Surrogate-model predictions for materials that may not exist (not simulated directly):

We ran ML-r2SCAN+rVV10 on tetragonal Al5AgS8 (No. 111) and found that its effective hole mass is 1.85 m₀.
We ran ML-r2SCAN on monoclinic PtSr8Ge2O14 (No. 12) and found that its shear modulus G is 54 GPa.
We ran ML-r2SCAN, quasi-harmonic to first order on Ti4SnC2Te (P-6m2) and found that its r²SCAN orientation-averaged coefficient of linear thermal expansion at 300 K is 8.9 ppm/°C.
When cubic Cu3Ge2Ta2O12 (100) (No. 201) is calculated with ML-r2SCAN+U, the ionization energy is 6.57 eV.